{"formula": "cubic Al(110)/cubic GaAs(111)B interface", "xc": "ML-r²SCAN+rVV10 with HSE06 band edges", "remark": "this method failed a lab check", "φ_Bn [eV]": 0.90}
{"formula": "amorphous Si39La32Al29 oxide", "xc": "ML-r²SCAN+rVV10", "remark": "a learned potential made the glass", "E [GPa]": 83}